Approximate values from a learned model for possibly hypothetical materials (not calculations):

At the ML-r2SCAN level, Gd<sub>3</sub>Cu<sub>3</sub>CSeCl<sub>5</sub> (I-4m2) shows a shear modulus of 25 GPa.
At the ML-r²SCAN+rVV10 with HSE06 band edges level, Sr<sub>2</sub>Nb<sub>5</sub>O<sub>9</sub>(001) deposited on BaGeO<sub>3</sub>(001) (remark: this method failed a lab check) shows an n-type Schottky barrier of 0.4 eV.